Estimates for ideal, clean interfaces

Within ML-predicted r2SCAN+rVV10, the Ta3B2(111)/IrO2(101) interface is found to have a work of separation per unit area of 5.3 J m-2.

the Ti(10-10)/Ta4AlC3(0001) interface was studied in ML-predicted r2SCAN+rVV10, where its work of separation per unit area equals 4.6 J m-2.

Within ML-predicted r2SCAN+rVV10, the IrGe(011)/MgBe2N2(10-11) interface (remark: this method failed a lab check: work of separation) is found to have a work of separation per unit area of 1.1 J m-2.

Within ML-predicted r2SCAN+rVV10, the ThGe(100)/CoGe(001) interface is found to have a work of separation per unit area of 2.9 J m-2.

Within ML-predicted r2SCAN+rVV10, the FePt(001)/Bi2Ti4O11(201) interface (remark: this method failed a lab check: work of separation) is found to have a work of separation per unit area of 2.2 J m-2.

P63/mmc Ti2AlN(0001) on 6H SiC(0001)B was studied in ML-predicted r2SCAN+rVV10 (remark: this method failed a lab check: work of separation), where its work of separation per unit area equals 6.2 J m-2.

the Sn(110)/CoGe2(110) interface was studied in ML-predicted r2SCAN+rVV10, where its work of separation per unit area equals 2 J m-2.

Within ML-predicted r2SCAN+rVV10, the Ni3Se2(10-11)/ZrSe3(001) interface (remark: this method failed a lab check: work of separation) is found to have a work of separation per unit area of 0.4 J m-2.

P63/mmc NiAs(10-11) on I4/m Nb4N5(100) was studied in ML-predicted r2SCAN+rVV10, where its work of separation per unit area equals 2.1 J m-2.

Within ML-predicted r2SCAN+rVV10, F-43m TmNiSb(100) on F-43m TaRuSb(110) is found to have a work of separation per unit area of 2.7 J m-2.

P63/mmc Ru(10-10) on Pm-3m MgAu(110) was studied in ML-predicted r2SCAN+rVV10, where its work of separation per unit area equals 3.4 J m-2.

the BaAg5(0001)/SrMg(111) interface was studied in ML-predicted r2SCAN+rVV10, where its work of separation per unit area equals 1.9 J m-2.

Within ML-predicted r2SCAN+rVV10, the W5Si3(110)/TiNiSn(110) interface (remark: this method failed a lab check: work of separation) is found to have a work of separation per unit area of 3.8 J m-2.

the Pd3Sn(110)/tetragonal YSi2(103) interface was studied in ML-predicted r2SCAN+rVV10, where its work of separation per unit area equals 3.2 J m-2.

the MoGe2(001)/Nb5B6(010) interface was studied in ML-predicted r2SCAN+rVV10, where its work of separation per unit area equals 4.5 J m-2.

Ce(001)/Ta2C(0001) was studied in ML-predicted r2SCAN+rVV10 (remark: this method has passed no lab check, and failed one on pairs that react), where its interface separation energy equals 3.5 J m-2.